triclinic KOsH2Br8 (space group P-1) by ML-r2SCAN+rVV10 shifted to the HSE06 gap -> refractive index in the long-wavelength limit 2.31